{"formula": "Sr3Fe2PtO9", "sg": "P4/mmm", "xc": "ML-r2SCAN+U", "product of resistivity and mean free path [×10⁻¹⁶ Ω m²]": 33.9}
{"formula": "Ga2 Mo3 Pd4", "sg": "Pca21, no. 29", "xc": "ML-r2SCAN", "product of resistivity and mean free path [×10⁻¹⁶ Ω m²]": 18.7}
{"formula": "Bi2 Cu1 Zr6", "sg": "P-62m, no. 189", "xc": "ML-r2SCAN", "product of resistivity and mean free path [×10⁻¹⁶ Ω m²]": 19.8}
{"formula": "CuAgBe4", "sg": "F-43m", "xc": "ML-r2SCAN", "product of resistivity and mean free path [×10⁻¹⁶ Ω m²]": 15.9}
{"formula": "Al2 Rh2 Sr1", "sg": "P4/nmm, no. 129", "xc": "ML-r2SCAN", "product of resistivity and mean free path [×10⁻¹⁶ Ω m²]": 19.7}
{"formula": "C1 Ge1 Mn2 Si1 Y2", "sg": "Cm, no. 8", "xc": "ML-r2SCAN", "product of resistivity and mean free path [×10⁻¹⁶ Ω m²]": 36.0}
{"formula": "YIn3Si2PtAu9", "sg": "R-3m", "xc": "ML-r2SCAN", "product of resistivity and mean free path [×10⁻¹⁶ Ω m²]": 16.1}
{"formula": "Ca8 Pt1 Sn2", "sg": "C2/m, no. 12", "xc": "ML-r2SCAN", "product of resistivity and mean free path [×10⁻¹⁶ Ω m²]": 54.0}
{"formula": "Ni2 Rh1 Y6 Zn21", "sg": "P-4m2, no. 115", "xc": "ML-r2SCAN", "product of resistivity and mean free path [×10⁻¹⁶ Ω m²]": 15.8}
{"formula": "Au1 Co2 Pt2 Si1 V2", "sg": "P-6, no. 174", "xc": "ML-r2SCAN", "product of resistivity and mean free path [×10⁻¹⁶ Ω m²]": 23.3}
{"formula": "Be2 Rh4 Tm1", "sg": "Pnma, no. 62", "xc": "ML-r2SCAN", "product of resistivity and mean free path [×10⁻¹⁶ Ω m²]": 16.3}
{"formula": "C2 Nb1 Sn2 Ta3", "sg": "P3m1, no. 156", "xc": "ML-r2SCAN", "product of resistivity and mean free path [×10⁻¹⁶ Ω m²]": 11.8}
{"formula": "Al3 Ru1 Y2", "sg": "R-3m, no. 166", "xc": "ML-r2SCAN", "product of resistivity and mean free path [×10⁻¹⁶ Ω m²]": 14.1}
{"formula": "Au10 Cd7 Mg3 Si2", "sg": "I4/mmm, no. 139", "xc": "ML-r2SCAN", "product of resistivity and mean free path [×10⁻¹⁶ Ω m²]": 14.1}
{"formula": "Cr2Rh6Pt", "sg": "C2/m", "xc": "ML-r2SCAN", "product of resistivity and mean free path [×10⁻¹⁶ Ω m²]": 10.6}
{"formula": "Au1 Ca3 Pd2", "sg": "P21/m, no. 11", "xc": "ML-r2SCAN", "product of resistivity and mean free path [×10⁻¹⁶ Ω m²]": 23.2}